Estimated by a model fitted to DFT

{"compound": "AlN", "system": "nearest-neighbor Si_Al–P_N pair", "method": "ML-predicted HSE06", "remark": "shallow levels aren't counted", "(2+/+) double donor level above the valence band [eV]": 0.26}
{"compound": "m-HfO₂", "system": "nearest-neighbor Sr_Hf–Al_Hf pair", "method": "ML-predicted HSE06", "remark": "shallow levels aren't counted", "(-/3-) transition level above the valence band [eV]": 1.98}
{"compound": "zinc-blende SiC", "system": "nearest-neighbor B_C–Al_C pair", "method": "surrogate HSE06", "remark": "shallow levels aren't counted", "(0/-) acceptor level above the valence band [eV]": 1.51}
{"compound": "GaN", "system": "nearest-neighbor Nᵢ–V_Ga pair", "method": "ML-estimated HSE06", "binding energy ((V_Ga–Nᵢ)⁺ formed from V_Ga⁰ + Nᵢ⁺, positive if bound) [eV]": 3.89}
{"compound": "Si", "system": "nearest-neighbor Pd_Si–Au_Si pair", "method": "ML-estimated HSE06", "binding energy (neutral pair from neutral constituents, positive if bound) [eV]": 1.51}
{"compound": "bixbyite In₂O₃", "space_group": "#206", "system": "nearest-neighbor Zr_In–Be_In pair", "method": "ML-estimated HSE06", "binding energy ((Be_In–Zr_In)⁰ formed from Be_In⁻ + Zr_In⁺, positive if bound) [eV]": 0.52}